A fitted model's guesses for known or invented materials (not calculations).

ZnSnF$_{6}$(01$\bar{1}$2) grown on YF$_{3}$(101) by ML-r2SCAN+rVV10 => shortest distance across 2.01 Å